Machine-learning estimates, not calculations

- ZnTe [F-43m], Cl at a Te site paired with an O_Te substitution: ML-predicted HSE06 (remark: shallow levels aren't counted) location of ε(+1/-1) above the valence band edge 1.77 eV